According to ML-r2SCAN, Zn5Ga6 (Immm) has a bulk modulus B0 of 67 GPa.

At the ML-r2SCANh level, CdCa3O4 (P3m1) (remark: without LO-TO splitting) shows a maximum zone-center phonon frequency (no LO-TO splitting) of 547 1/cm.

At the ML-r2SCAN level, the crystalline Cr3VC4/amorphous Al2O3 interface (remark: a learned potential made the glass; this method failed a lab check) shows an EWF of 4.48 eV.

At the ML-r2SCAN+rVV10 level, melt-quenched amorphous S72Se18Ge10 (remark: a learned potential made the glass) shows a mass density (ρ) of 2.62 g/cm^3.

At the ML-r2SCAN level, one tin and one strontium atom with their lattice sites swapped in Sr3Sn11 (No. 71) (charge: 0) shows a swap energy ΔE_swap for two nearby atoms of 0.96 eV.

According to ML-r2SCAN, NaSr3Ti2Ta2O12 (No. 166) has a shear elastic modulus of 109 GPa.

According to ML-r2SCAN+rVV10 with HSE06 band edges, Te vacancy in Bi2TeS2 (R-3m) (in the growth that favours it most) (remark: further charges may be stable) has a defect formation energy with EF halfway between the VBM and CBM of 0.67 eV.

According to ML-RPBE, InTaSe2 (11-22) (No. 187) has a surface energy per unit area of 0.23 J/m2.